* melt-quenched amorphous InAsS (atomic ratio In:As:S = 35:24:41): ML-r2SCAN (remark: a learned potential made the glass) zero-frequency dielectric constant 17.7